Values estimated by a neural network for known or invented materials (not first-principles results).

crystal  space group  theory  result
La3Mg4Tl3GaAg3  P-62m  ML-DFT-r2SCAN  N(E_F) including spin-orbit coupling 0.53 per eV per atom
Y9Bi6Te20  Pm-3m  ML-r2SCAN+rVV10  reflectance at a wavelength of 633 nm 40 %
tetragonal Ta2B(001)/β-Ta2N(11-2-1) interface  -  ML-r2SCAN+rVV10  contact potential difference Φ(Ta2B) − Φ(Ta2N) 0.8 eV
MnRuIrRh  P2_1/m  ML-DFT-r2SCAN  universal anisotropy 0.3
Ni2Sc2O5  P-1  ML-r2SCAN+U shifted to the HSE06 gap  optical absorption edge at 10 μm⁻¹ (direct transitions only) 4.9 eV
Sr2Pd6Sb3  P-62m  ML-DFT-r2SCAN  ρλ along the worst axis 41 ×10⁻¹⁶ Ω m²
Sc2NiIr3  R-3m  ML-DFT-r2SCAN  unscreened Drude plasma energy 3.7 eV
ScMnGe  P-62m  ML-DFT-r2SCAN  vibrational Helmholtz energy A_vib at 1000 K -361 meV/atom